Please note that all values here are machine-learned estimates of the indicated method's results, not actual calculations or measurements. Some random noise has been added.

Estimated binding energy (drop in energy from two distant neutral defects to one neutral pair) for the nearest-neighbour configuration of the H interstitial and substitutional Sb on the O site in La2O3 (P-3m1) (ML-predicted HSE06): about 3.1 eV.
What does ML-predicted r2SCAN+rVV10 give for the relaxed work of adhesion of Ir(001) on Bi2O3(010) (bismite structure) with 7.5e14 atoms/cm² of Cl trapped beneath the film (remark: this method failed a lab check: a work of adhesion's change between two substrates)? 0.6 J/m2.
Method: ML-predicted r2SCAN; property: segregation energy (minimum dopant energy over interface sites minus its energy within the semiconductor); structure: one Be atom in place of a host Si atom at the buried interface of amorphous Al0.6Nd0.4O1.5-covered Si(001) (remark: an idealized interface; a learned potential made the glass); value: -1.79 eV.
The binding energy (energy released when two neutral defects form a neutral pair) obtained with ML-predicted HSE06 for Ni occupying one Si site and an interstitial N atom side by side in silicon is 1.3 eV.
For SiGe (F-43m) containing Au at a site normally held by Si and Au occupying one Ge site as nearest neighbours, we find the ML-predicted HSE06 pair binding energy (energy of the isolated neutral defects minus that of the neutral pair) to be 0.6 eV.
For reference, the ML-predicted r2SCAN bulk-to-interface transfer energy (dopant energy at the best interface site minus that in the semiconductor) for substitutional Bi at the Si(001) face beneath a layer of PdAs2 (remark: an idealized interface) is -1.30 eV.
The short answer is that the ML-predicted HSE06 neutral-interstitial binding energy for the defect in silicon made by adding a single vanadium interstitial to a monovacancy with two Al substituted in its first shell is 2.08 eV.
